According to ML-r²SCAN, AlAs2Sr (space group Pmmm, #47) has a hydrostatic bulk modulus of 51 GPa.
At the ML-r²SCAN level, Lu4Sn2N (lutetium tin nitride) (space group I4/mmm, #139) shows a hydrostatic bulk modulus of 83 GPa.
At the ML-r²SCAN level, NiGe2F6 (space group Pa-3) shows a hydrostatic bulk modulus of 17 GPa.
According to ML-r²SCAN, Y3B4Sn2 (space group C2/m) has a hydrostatic bulk modulus of 92 GPa.
According to ML-r²SCAN, Y2MgIr2 (space group Immm) has a hydrostatic bulk modulus of 111 GPa.
At the ML-r²SCAN level, La2GaSe2 (space group P4/mbm) shows a hydrostatic bulk modulus of 60 GPa.
At the ML-r²SCAN level, Se4SnPd (space group P4/mmm) shows a hydrostatic bulk modulus of 56 GPa.
At the ML-r²SCAN level, CaAu2AlSi (space group I-4m2) shows a hydrostatic bulk modulus of 94 GPa.
At the ML-r²SCAN level, Hf2Pd2RuSi3Ti (space group Cm, #8) shows a hydrostatic bulk modulus of 180 GPa.
At the ML-r²SCAN level, intermetallic Ba12Fe6Al (space group Im-3, #204) shows a hydrostatic bulk modulus of 18 GPa.
According to ML-r²SCAN, SrPd2Si (strontium palladium silicide) (space group Cmcm, #63) has a hydrostatic bulk modulus of 82 GPa.
At the ML-r²SCAN level, intermetallic CeInSn (space group P-62m, #189) shows a hydrostatic bulk modulus of 53 GPa.